These calculated values have been blurred a little, so none is exact.

Question: For a nitrogen–gallium defect pair (N_Ge–Ga_Ge) in diamond-cubic germanium, what is the binding energy (positive if they attract) (between neutral defects) in approximate HSE06 hybrid DFT? Answer: 1.09 eV.
Estimated binding energy (positive if they attract) (between neutral defects) for a germanium–germanium defect pair (Ge_C–Ge_C) in diamond (carbon) (approximate HSE06 hybrid DFT): about -2.6 eV.
The approximate HSE06 hybrid DFT result for the binding energy (positive if they attract) (between neutral defects) of a vacancy–silicon defect pair (V_O–Si_Zr) in monoclinic zirconium oxide is about 0.86 eV.
Note that the approximate HSE06 hybrid DFT binding energy (positive if they attract) (between neutral defects) for a vacancy–sulfur defect pair (V_P–S_P) in zinc-blende gallium monophosphide (F4̄3m) (remark: the host may rearrange around S_P–v_P(0); S_P–v_P can rearrange into a lower defect; v_P can rearrange into a lower defect) is about 1.44 eV.
We consider a zinc–aluminum defect pair (Zn_Sn–Al_Sn) in rutile tin(IV) oxide (P4₂/mnm) (remark: the host may rearrange around Al_Sn–Zn_Sn(0)), for which the approximate HSE06 hybrid DFT binding energy (positive if they attract) (between neutral defects) is 1.03 eV.
Question: For Li on Zn's site next to N on O's site in wurtzite ZnO (P63mc) (remark: a level of Li_Zn(0) may be missing; Li_Zn probably holds its hole too weakly here), what is the binding energy (positive if they attract) (between neutral defects) in approximate HSE06 hybrid DFT? Answer: 0.95 eV.
Using approximate HSE06 hybrid DFT, we find that the binding energy (positive if they attract) (between neutral defects) for a fluorine–calcium defect pair (F_O–Ca_Al) in α-aluminium oxide (R3̄c) is 8.11 eV.
We report the approximate HSE06 hybrid DFT binding energy (positive if they attract) (between neutral defects) for Ba on Hf's site next to interstitial F in monoclinic HfO2 (P21/c) (remark: Ba_Hf–F_i can rearrange into a lower defect; the host may rearrange around Ba_Hf(0); the host may rearrange around F_i(0); F_i can rearrange into a lower defect) as 1.92 eV.
The value we adopt for the approximate HSE06 hybrid DFT binding energy (positive if they attract) (between neutral defects) of a germanium–calcium defect pair (Ge_Ga–Ca_Ga) in β-gallia is 3.97 eV.
Note on a magnesium–calcium defect pair (Mg_Hf–Ca_Hf) in monoclinic hafnium dioxide (P2₁/c) (remark: the host may rearrange around Ca_Hf–Mg_Hf(0); the host may rearrange around Ca_Hf(0)): binding energy (positive if they attract) (between neutral defects) with approximate HSE06 hybrid DFT is about 0.78 eV.
[approximate HSE06 hybrid DFT] The binding energy (positive if they attract) (between neutral defects) for Ba on Hf's site next to interstitial H in monoclinic HfO2 (P21/c) (remark: the host may rearrange around Ba_Hf(0)) is 5.0 eV.
We consider Mo on W's site next to N on Se's site in 2H-WSe2 (P63/mmc), for which the approximate HSE06 hybrid DFT binding energy (positive if they attract) (between neutral defects) is about -0.1 eV.
If approximate HSE06 hybrid DFT is used for Al on Ge's site next to N on O's site in rutile GeO2 (P42/mnm), the resulting binding energy (positive if they attract) (between neutral defects) is 0.2 eV.
